Learned estimates of DFT results for known or invented materials:

Calculations on CuCrS2O8 [C2/m] with ML-r2SCAN (remark: without LO-TO splitting) yield a top zone-centre optical mode of 1238 1/cm.
With ML-r2SCAN, we obtain for calcium niobium oxynitride [Pmc21] (remark: without LO-TO splitting) a top zone-centre optical mode of 940 1/cm.
Calculations on V2TiCrCa4O12 [P-1] with ML-r²SCAN+U (remark: without LO-TO splitting) yield a top zone-centre optical mode of 792 1/cm.
Calculations on Mo2Ag6CrAl6Mg3O24 [Pm] with ML-r2SCAN (remark: without LO-TO splitting) yield a top zone-centre optical mode of 885 1/cm.
With ML-HSE06, we obtain for NpPtPbO6 [P-31c] (remark: without LO-TO splitting) a top zone-centre optical mode of 693 1/cm.
Calculations on DyRb5O4 [Pmmn] with ML-r2SCAN (remark: without LO-TO splitting) yield a top zone-centre optical mode of 514 1/cm.
Calculations on Ca23AgHf4O32 [P2/m] with ML-r2SCAN (remark: without LO-TO splitting) yield a top zone-centre optical mode of 614 1/cm.
Calculations on Al2Ta3N [P4132] with ML-r2SCAN (remark: without LO-TO splitting) yield a top zone-centre optical mode of 621 1/cm.